Estimated by a model fitted to DFT

YMg(100) grown on In$_2$S$_3$(001) by ML-predicted r2SCAN+rVV10 (remark: this method failed a lab check: work of separation) => interfacial work of separation 3.24 J/m2
Cmcm TaB(111) on Pnma LaYO3(110) by ML-predicted r2SCAN+rVV10 (remark: this method failed a lab check: work of separation) => interfacial work of separation 1.76 J/m2
TiGe$_2$(010) grown on PbS(100) by ML-predicted r2SCAN+rVV10 (remark: this method failed a lab check: work of separation) => interfacial work of separation 0.71 J/m2
W$_2$C(010) grown on Al(110) by ML-predicted r2SCAN+rVV10 => interfacial work of separation 4.05 J/m2
CuZn(110) on Si-ended Ti3SiC2(0001) (312 MAX structure) by ML-predicted r2SCAN+rVV10 (remark: this method has passed no lab check, and failed one on pairs that react) => interfacial work of separation 2.69 J/m2
Cu$_3$Ge(001) grown on RbAlF$_4$(100) by ML-predicted r2SCAN+rVV10 (remark: this method failed a lab check: work of separation) => interfacial work of separation 0.37 J/m2
P4/mmm CoPt(100) on Pmn21 WTe2(001) by ML-predicted r2SCAN+rVV10 => interfacial work of separation 1.37 J/m2
P63mc GaN(11-20) on Fd-3m C(110) by ML-predicted r2SCAN+rVV10 => interfacial work of separation 2.63 J/m2
TaN(10$\bar{1}$0) (P$\bar{6}$m2) grown on ZrPtGe(001) by ML-predicted r2SCAN+rVV10 => interfacial work of separation 1.75 J/m2
YbHg(110) grown on Pd(110) by ML-predicted r2SCAN+rVV10 => interfacial work of separation 3.51 J/m2
ThTe(110) grown on TiPtSn(110) by ML-predicted r2SCAN+rVV10 (remark: this method failed a lab check: work of separation) => interfacial work of separation 2.01 J/m2
Cmcm TiSi2(021) on P6/mmm TaB2(10-11) by ML-predicted r2SCAN+rVV10 => interfacial work of separation 2.37 J/m2
Mg(0001) grown on PbS(110) by ML-predicted r2SCAN+rVV10 (remark: this method failed a lab check: work of separation) => interfacial work of separation 0.76 J/m2
KMgH$_3$(110) grown on RuSb$_2$(110) by ML-predicted r2SCAN+rVV10 => interfacial work of separation 0.63 J/m2
HfMo$_2$(110) grown on PdS(110) by ML-predicted r2SCAN+rVV10 (remark: this method failed a lab check: work of separation) => interfacial work of separation 4.05 J/m2
P-6m2 ZrTe(11-20) on Pnma ZrPtGe(101) by ML-predicted r2SCAN+rVV10 => interfacial work of separation 2.06 J/m2
Rb$_2$Se(111) grown on ZnPdF$_6$(0001) by ML-predicted r2SCAN+rVV10 => interfacial work of separation 1.07 J/m2
P6/mmm CoSn(0001) on Fd-3m LaRh2(111) by ML-predicted r2SCAN+rVV10 => interfacial work of separation 3.35 J/m2
Ti$_2$AlN(0001) grown on CuBr(111)A by ML-predicted r2SCAN+rVV10 (remark: this method failed a lab check: work of separation) => interfacial work of separation 2.46 J/m2
La$_2$Hf$_2$O$_7$(110) grown on HfPdSn(110) by ML-predicted r2SCAN+rVV10 => interfacial work of separation 1.29 J/m2
NbIr$_3$(100) grown on TmOI(001) by ML-predicted r2SCAN+rVV10 (remark: this method failed a lab check: work of separation) => interfacial work of separation 1.12 J/m2
Sc$_5$Si$_3$(10$\bar{1}$0) grown on RbLaO$_2$(10$\bar{1}$4) by ML-predicted r2SCAN+rVV10 (remark: this method failed a lab check: work of separation) => interfacial work of separation 1.18 J/m2
ZrTe(10$\bar{1}$1) grown on NiTe$_2$(0001) by ML-predicted r2SCAN+rVV10 => interfacial work of separation 1.67 J/m2
Pd$_{16}$S$_7$(110) grown on InGaSb$_2$(112) [zincblende (110)] by ML-predicted r2SCAN+rVV10 (remark: this method failed a lab check: work of separation) => interfacial work of separation 1.87 J/m2